Output of a DFT surrogate for real and hypothetical materials:

Ga₁₄Ge₃₈S₅Se₄₃ glass / ML-r2SCAN+D3 (remark: a learned potential made the glass) / per-atom formation energy -0.24 eV per atom
Cu7O3 (space group R-3) / ML-r²SCAN (remark: without LO-TO splitting) / highest-frequency Γ mode without LO–TO splitting 611 1/cm
Ga₇Ge₁₈S₆₆Se₉ glass / ML-r2SCAN+D3 (remark: a learned potential made the glass) / predicted Eg excluding tail states 2.04 eV
1L InSe/Ir(111) / ML-r2SCAN+rVV10 with HSE06 band edges (remark: this method failed a lab check) / electron barrier height 0.55 eV
hexagonal BeGeO₃ (space group P6₃cm), hydrogen interstitial defect / an ML model of the study of a defect (r2SCAN, against HSE06's band edges) (remark: further charges may be stable) / defect formation enthalpy at mid-gap EF under the growth conditions most favourable to the defect 0.63 eV
orthorhombic AuPdO (space group Pnma) / ML-HSE06 / predicted E_gap 0.00 eV
TeO₂-SrO-Sc₂O₃ glass (36.8 mol% SrO and 8.1 mol% Sc₂O₃, balance TeO₂) / ML-r²SCAN (remark: a learned potential made the glass) / per-atom formation energy -2.24 eV per atom
Mg₀.₉₁Al₀.₀₉O₁.₀₄₅ glass / ML-r²SCAN (remark: a learned potential made the glass) / predicted band gap including tail states 3.30 eV